# Machine-learning estimates for materials that may not exist (not simulated directly)

formula  method  remark  interlayer separation energy [J m⁻²]
bilayer Fe3S4  ML-r2SCAN+rVV10  this method failed a lab check  0.381
bilayer Nb2SiTe4  ML-r2SCAN+rVV10  this method failed a lab check  0.327
bilayer MnSe2  ML-r2SCAN+rVV10  this method failed a lab check  0.316
bilayer Y2Ge2O5(OH)4 (space group 1)  ML-r2SCAN+rVV10  this method failed a lab check  0.472
bilayer CrCoTeO6  ML-r2SCAN+rVV10  this method failed a lab check  0.463
bilayer Nb2PdS6  ML-r2SCAN+rVV10  this method failed a lab check  0.350
bilayer Pt3Te2O6Cl2  ML-r2SCAN+rVV10  this method failed a lab check  0.413
bilayer VSe2Br2  ML-r2SCAN+rVV10  this method failed a lab check  0.229
bilayer RuPSe3  ML-r2SCAN+rVV10  this method failed a lab check  0.308
Nb2CSe2 (1T polytype, 2 layers)  ML-r2SCAN+rVV10  this method failed a lab check  0.388
bilayer V2PdSe6  ML-r2SCAN+rVV10  this method failed a lab check  0.378
bilayer CrAgP2Se6  ML-r2SCAN+rVV10  this method failed a lab check  0.262
bilayer MoCdSO6  ML-r2SCAN+rVV10  this method failed a lab check  0.452
bilayer BiS2  ML-r2SCAN+rVV10  this method failed a lab check  0.374
bilayer RhOCl (space group 59)  ML-r2SCAN+rVV10  this method failed a lab check  0.265
bilayer Th2SbS2  ML-r2SCAN+rVV10  this method failed a lab check  0.342